Machine-learning estimates, not calculations

{"compound": "β-Ga2O3", "space_group": "C2/m, monoclinic", "system": "boron–magnesium defect pair (B(Ga)–Mg(Ga))", "method": "ML-HSE06", "remark": "shallow levels aren't counted", "acceptor ionization energy (0/−) [eV]": 1.16}
{"compound": "InGaZnO4", "space_group": "P2/m, monoclinic", "system": "hafnium–scandium defect pair (Hf(In)–Sc(Zn)), ordered alloy structure", "method": "estimated HSE06", "association energy (Fermi level in the middle of the gap, positive means attraction) [eV]": -0.12}
{"compound": "CdTe", "system": "bromine–calcium defect pair (Br(Te)–Ca(Cd))", "method": "estimated HSE06", "association energy (Br(Te)^+ + Ca(Cd)^0 ⇌ (Br(Te)–Ca(Cd))^+, positive means attraction) [eV]": 0.28}
{"compound": "GaP", "system": "strontium–beryllium defect pair (Sr(Ga)–Be(i))", "method": "ML-estimated HSE06", "association energy (Sr(Ga)^- + Be(i)^0 ⇌ (Sr(Ga)–Be(i))^-, positive means attraction) [eV]": 0.3}